{"compound": "monoclinic barium selenide", "space_group": "C2/c, monoclinic", "system": "As replacing Se", "method": "ML-DD-RSH-CAM", "remark": "further charges may be stable", "transition level above valence band (0/-1) [eV]": 1.84}
{"compound": "a-Si26.2Mg11.9Sr2.9O43.1N16", "method": "ML-r2SCAN", "remark": "a learned potential made the glass", "formation energy [eV/atom]": -2.41}
{"compound": "monoclinic CdAu2F8", "space_group": "P2_1/c, monoclinic", "system": "F-site vacancy", "method": "ML-DD-RSH-CAM", "remark": "further charges may be stable", "transition level above valence band (0/-1) [eV]": 6.40}
{"compound": "2L-SnSe", "method": "ML-r²SCAN+rVV10", "remark": "this method failed a lab check", "work of separation [J/m²]": 0.494}